Output of a DFT surrogate (not simulated directly).

Crystal; Symmetry; Theory; Refractive index (RI)
BiGaS4Tl2; R-3m, no. 166; ML-r²SCAN, of the electrons alone, at long wavelengths; 3.3
HfMgN2; I4_1/amd, no. 141; ML-hybrid DFT (HSE06); 2.6
Ca2In12S21Sr; Pnma, no. 62; ML-DFT (r2SCAN); 2.6
CdSe2Sr; Fddd, no. 70; ML-hybrid DFT (HSE06); 2.4
Be2SiTe4; C2; ML-hybrid DFT (HSE06); 2.8
NiO6ScTaZn; R3, no. 146; ML-HSE06, on the structure from r²SCAN+U, of the electrons alone, at long wavelengths; 2.1
Cd2SnGeP4; I-4; ML-DFT (r2SCAN); 3.3
BiO40Ta8V7; Cm, no. 8; ML-r²SCAN and HSE06; 2.0
Cl3H3InN; P-1, no. 2; ML-hybrid DFT (HSE06); 1.7
aluminogermanate sodalite Al3ClGe3Li4O12; -; ML-hybrid DFT (HSE06); 1.56
Cd2Na4Te7Zn3; Pa-3, no. 205; ML-DFT (r2SCAN); 2.6
LaYWO6; P312; ML-DFT (r2SCAN); 2.1